ML-r2SCAN+rVV10 predicts that SnS4 (tin sulfide) in C2/c has a bulk modulus K of 16.1 GPa.
ML-r2SCAN+rVV10 with HSE06 band edges predicts that the orthorhombic Rb2PtS2(001)/monoclinic ZnV2O6(001) interface has a VBO (Rb2PtS2 relative to ZnV2O6) of 2.66 eV.